Machine-learning estimates, not calculations

When an interstitial C atom next to Al on a lattice site in diamond-cubic germanium [Fd-3m] is calculated with estimated HSE06, the binding energy of the complex (neutral defects, positive if bound) is 1.07 eV. We ran estimated HSE06 on an interstitial H atom next to a Ge substitutional on Ga in zincblende gallium phosphide [F-43m] and found that its binding energy of the complex (E_F at midgap, positive if bound) is 0.5 eV. We ran ML-predicted HSE06 on an interstitial Co atom next to a Ti substitutional on Hf in baddeleyite-type hafnium oxide (remark: shallow levels aren't counted) and found that its acceptor level (0/-) above E_v is 4.31 eV. When the O self-interstitial next to a Ga substitutional on O in C-type yttrium oxide is calculated with surrogate HSE06 (remark: shallow levels aren't counted), the double acceptor level (-/2-) above E_v is 4.31 eV. We ran ML-estimated HSE06 on an Y substitutional on Al next to a Li substitutional on Al in alpha-alumina and found that its binding energy of the complex (E_F at the VBM, positive if bound) is 0.43 eV. We ran estimated HSE06 on an interstitial Ni atom next to an Y substitutional on Ca in cubic calcium fluoride and found that its binding energy of the complex (Y_Ca⁻ + Niᵢ⁰ → (Y_Ca–Niᵢ)⁻, positive if bound) is 0.74 eV. We ran ML-estimated HSE06 on a Ge substitutional on Al next to an As substitutional on N in w-aluminum nitride and found that its binding energy of the complex (As_N⁰ + Ge_Al⁻ → (As_N–Ge_Al)⁻, positive if bound) is 0.9 eV. When an Y substitutional on Ga next to a La substitutional on Ga in IGZO [P2/m] (alloy with ordered site occupancy) is calculated with estimated HSE06, the binding energy of the complex (neutral defects, positive if bound) is 0.1 eV. We ran ML-predicted HSE06 on an interstitial K atom next to a Ga substitutional on Si in zincblende Si₀.₅Ge₀.₅ (alloy with ordered site occupancy) and found that its binding energy of the complex (Ga_Si⁻ + Kᵢ⁺ → (Ga_Si–Kᵢ)⁰, positive if bound) is 0.45 eV. We ran ML-estimated HSE06 on an interstitial Cl atom next to Ga on a lattice site in diamond cubic silicon [Fd-3m] and found that its binding energy of the complex (E_F at midgap, positive if bound) is 0.76 eV. When a Se-on-Zn antisite defect next to a P substitutional on Zn in zincblende zinc selenide is calculated with ML-predicted HSE06, the binding energy of the complex (neutral defects, positive if bound) is 0.58 eV. When an interstitial K atom next to a P substitutional on Se in 2H-tungsten diselenide [P6₃/mmc] is calculated with ML-HSE06, the binding energy of the complex (neutral defects, positive if bound) is 1.82 eV. We ran estimated HSE06 on an interstitial H atom next to an Au substitutional on C in 4H-silicon carbide and found that its binding energy of the complex (Au_C⁻ + Hᵢ⁺ → (Au_C–Hᵢ)⁰, positive if bound) is 1.98 eV. We ran ML-estimated HSE06 on vacancy-assisted diffusion of substitutional S on Te sites in zincblende cadmium telluride [F-43m] (q=0) and found that its migration barrier is 1.66 eV. When migration of the S interstitial in cuprite cuprous oxide [Pn-3m] (q=+2) is calculated with estimated r2SCAN, the migration barrier is 0.72 eV. When Cl on N's site next to a vacancy of Ga in wurtzite GaN [P63mc] is calculated with surrogate HSE06 (remark: shallow levels aren't counted), the double donor level (2+/+) above E_v is 0.46 eV. We ran surrogate HSE06 on migration of the I interstitial in α-quartz germanium dioxide [P3₁21] (q=-1) and found that its migration barrier is 0.35 eV. When Ge on Mg's site next to Li on Mg's site in MgO [Fm-3m] is calculated with ML-estimated HSE06 (remark: shallow levels aren't counted), the double acceptor level (-/2-) above E_v is 6.5 eV. When Si on Be's site next to a vacancy of O in wurtzite BeO [P63mc] is calculated with surrogate HSE06 (remark: shallow levels aren't counted), the double donor level (2+/+) above E_v is 5.8 eV. We ran ML-predicted HSE06 on an interstitial Li atom next to an interstitial Cu atom in 2H-tungsten disulfide and found that its binding energy of the complex (Cuᵢ⁻ + Liᵢ⁺ → (Cuᵢ–Liᵢ)⁰, positive if bound) is 0.79 eV. When an interstitial Na atom next to a P substitutional on Si in alpha-quartz silica is calculated with ML-estimated HSE06, the binding energy of the complex (P_Si⁺ + Naᵢ⁺ → (P_Si–Naᵢ)²⁺, positive if bound) is -1.29 eV. We ran ML-estimated HSE06 on a Na substitutional on Zr next to a Cd substitutional on Zr in ordered Hf₀.₅Zr₀.₅O₂ [Pc] (alloy with ordered site occupancy) (remark: shallow levels aren't counted) and found that its double acceptor level (-/2-) below E_c is 4.32 eV. We ran ML-estimated HSE06 on Fe on Sc's site next to interstitial Li in cubic Sc2O3 [Ia-3] (remark: shallow levels aren't counted) and found that its acceptor level (0/-) above E_v is 4.9 eV. When a Nb substitutional on Zn next to a Mg substitutional on Zn in wurtzite zinc oxide is calculated with estimated HSE06, the binding energy of the complex (neutral defects, positive if bound) is 0.01 eV.